Surrogate-model predictions for known or invented materials (not calculations):

At the ML-r2SCAN+rVV10 level, Cu$_4$K$_4$Ge$_2$S$_9$ [#38] shows a mean electron effective mass of 1.3 m_e.

At the ML-r2SCAN+U level, Ta2Fe3CoO10 [P4/mmm] shows a mean electron effective mass of 7 m_e.

According to ML-r2SCAN, without spin-orbit coupling, over all directions, AgYO$_2$ [#166] has a mean electron effective mass of 0.6 m_e.

According to ML-r2SCAN+rVV10, AlTlZnSiAs$_4$ [#82] has a mean electron effective mass of 0.09 m_e.

At the ML-r2SCAN+U level, TaCoBaO$_5$ [#15] shows a mean electron effective mass of 14 m_e.

At the ML-r²SCAN level, cesium carbonate (Cs$_2$CO$_3$) [#62] shows a mean electron effective mass of 0.6 m_e.

According to ML-r2SCAN+rVV10, C8H20Cl3NPd [Immm] has a mean electron effective mass of 6 m_e.

According to ML-r²SCAN, Sn$_2$NdNa$_3$O$_7$ [#62] has a mean electron effective mass of 0.4 m_e.

According to ML-r2SCAN+U, SnGaScO$_4$ [#91] has a mean electron effective mass of 0.8 m_e.

According to ML-HSE06 with spin-orbit coupling where it matters, over all directions, C$_{10}$H$_9$F$_3$N$_2$O [#4] has a mean electron effective mass of 5 m_e.

According to ML-r2SCAN+rVV10, C$_{10}$H$_{10}$IClN$_2$OS [#2] has a mean electron effective mass of 6 m_e.

At the ML-r2SCAN+U level, UNa$_2$IBr$_5$ [#107] shows a mean electron effective mass of 18 m_e.